Estimated by a model fitted to DFT

Q: What does surrogate HSE06 give for the As_Hf-Zr_Hf complex in monoclinic HfO2 (remark: shallow levels aren't counted)?
A: The +1/-1 level, VBM-referenced is 3.26 eV.

Q: What does ML-HSE06 give for the Si_Mo-Li_i pair in bulk 2H-MoS2 (remark: shallow levels aren't counted)?
A: The ε(0/-1) above the valence band maximum is 0.25 eV.

Task: estimate the estimated HSE06 result for one La atom in place of a host Zr atom adjacent to a single C atom replacing Zr in monoclinic ZrO2 (remark: shallow levels aren't counted).
Answer: location of ε(-1/-3) above the valence band edge 4.44 eV

Task: estimate the estimated HSE06 result for substitutional N on the O site in the first coordination shell of a vacant Zr site in HfZrO4 [Pc] (an ordered alloy) (remark: shallow levels aren't counted).
Answer: +3/+1 ionization level above the VBM 1.88 eV

Task: estimate the surrogate HSE06 result for the 1NN complex of Mg occupying one Si site with Au on the Si sublattice in diamond cubic Si [Fd-3m] (remark: shallow levels aren't counted).
Answer: energy of the +1/0 transition above the valence band top 0.17 eV

Task: estimate the ML-HSE06 result for the nearest-neighbour pair of interstitial Cu and the C_N substitutional defect in wurtzite GaN [P63mc] (remark: shallow levels aren't counted).
Answer: transition level above valence band (+2/+1) 0.16 eV

Task: estimate the estimated HSE06 result for the Al_Mg-Mg_i complex in B1 MgO (remark: shallow levels aren't counted).
Answer: thermodynamic charge transition level (+2/+1) from the valence band 5.2 eV

Q: What does ML-estimated HSE06 give for a complex of magnesium on the boron site and a manganese atom at an interstitial site in cubic BN (remark: shallow levels aren't counted)?
A: The transition level for +1/0 relative to the VBM is 3.22 eV.

Q: What does ML-HSE06 give for the V_O defect in the first coordination shell of Li on the In sublattice in bixbyite In2O3 [Ia-3] (remark: shallow levels aren't counted)?
A: The position of the +1/0 level above the VBM is 0.68 eV.

Q: What does ML-estimated HSE06 give for a nearest-neighbor pair of a P_In substitution and Ga substituting for Zn in crystalline InGaZnO4, with Ga and Zn ordered in rows (remark: shallow levels aren't counted)?
A: The transition level above valence band (+3/+1) is 2.48 eV.

Q: What does ML-estimated HSE06 give for a nearest-neighbor pair of an extra, interstitial silicon atom and copper in place of one germanium atom in zinc-blende SiGe [F-43m] (an ordered alloy) (remark: shallow levels aren't counted)?
A: The 0/-1 ionization level above the VBM is 0.6 eV.

Task: estimate the ML-HSE06 result for Si on N's site next to Y on Si's site in β-Si3N4 (remark: shallow levels aren't counted).
Answer: ε(+1/0) above the valence band maximum 2.16 eV

Q: What does ML-HSE06 give for the C_Al substitutional defect in the first coordination shell of the Br-on-O substitution in alpha-Al2O3 [R-3c] (remark: shallow levels aren't counted)?
A: The location of ε(+2/+1) above the valence band edge is 4.19 eV.

Task: estimate the ML-estimated HSE06 result for the first-neighbour pair formed by F at a site normally held by O and substitutional P on the O site in α-quartz SiO2 (remark: shallow levels aren't counted).
Answer: ε(+1/0) above the valence band maximum 2.11 eV

Q: What does ML-estimated HSE06 give for Ca on La's site next to Sr on La's site in hexagonal La2O3 (remark: shallow levels aren't counted)?
A: The transition level above valence band (0/-2) is 0.92 eV.

Q: What does estimated HSE06 give for the Nb_Zn-H_i complex in zinc-blende ZnS [F-43m] (remark: shallow levels aren't counted)?
A: The location of ε(0/-1) above the valence band edge is 3.09 eV.

Q: What does ML-estimated HSE06 give for the W_Zn substitutional defect adjacent to C at an interstitial site in zinc-blende ZnSe (remark: shallow levels aren't counted)?
A: The transition level above valence band (+1/0) is 1.54 eV.

Q: What does estimated HSE06 give for Be on the In site next to a Fe_i interstitial in zinc-blende InP (remark: shallow levels aren't counted)?
A: The E(+1/0) − E_VBM is 0.66 eV.

Task: estimate the surrogate HSE06 result for the nearest-neighbour configuration of a single Ni interstitial and S at a site normally held by C in cubic diamond (C) (remark: shallow levels aren't counted).
Answer: (+1/0) level measured from the valence band maximum 2.85 eV

Q: What does ML-predicted HSE06 give for the first-neighbour pair formed by Ti on the La sublattice and a vacancy left by a missing Al atom in rhombohedral perovskite LaAlO3 (remark: shallow levels aren't counted)?
A: The energy of the -2/-3 transition above the valence band top is 3.77 eV.

Task: estimate the ML-predicted HSE result for a pair made of substitutional Ge on the Ga site and an interstitial vanadium atom in β-Ga2O3 [C2/m, No. 12] (remark: shallow levels aren't counted).
Answer: transition level above valence band (+4/+3) 1.67 eV

Task: estimate the ML-estimated HSE06 result for the Zn_W-O_i pair in 2H-WSe2 (remark: shallow levels aren't counted).
Answer: -2/-3 charge-state transition energy above the VBM 1.29 eV

Task: estimate the surrogate HSE06 result for As substituting for Zn paired with C at an O site in wurtzite ZnO [P63mc] (remark: shallow levels aren't counted).
Answer: transition level for +1/0 relative to the VBM 2.03 eV

Q: What does ML-estimated HSE06 give for Al on C's site next to interstitial Cl in 3C-SiC (remark: shallow levels aren't counted)?
A: The +2/+1 thermodynamic level (from VBM) is 0.64 eV.